Ba2SrCrO6 in #12 / ML-HSE / electronic contribution to the dielectric constant: 4.94
Pd6CuZn2 in #69 / ML-r²SCAN / plasma frequency ω_p: 5.98 eV
Te impurity in Cu at T = 500 K / ML-r²SCAN / grain boundary segregation free energy: -0.96 eV
Sr3Zr2Mn(BO3)6 in #2 / ML-r²SCAN / r2SCAN electronic dielectric constant: 3.69
interface between BexSr1−xO (x = 0.7) and 1L WS2 / ML-r2SCAN with hybrid band edges (remark: a learned potential made the glass; this method failed a lab check) / conduction band offset (insulator relative to the semiconductor): 3.59 eV
HfNb2O4 in Pbcm / ML-PBE0 / predicted band gap: 1.94 eV
P-3m1 MgBr2(0001) on P3221 SiO2(10-10), fit 2 / ML-r2SCAN+rVV10 with HSE06 band edges / barrier height for holes going from the film to the substrate: 1.84 eV
Li16H12FSeO3 in P-1 / ML-r2SCAN+rVV10 / hole effective mass m_p*: 5.3 mₑ